Neural-network predictions for known or invented materials.

We ran ML-DFT-r2SCAN on La8Ir3CoAu4 in R-3m, rhombohedral and found that its volume-specific absorption cross-section σ_abs/V of a small sphere in H₂O (700–1350 nm) is 4.7 μm²/μm³.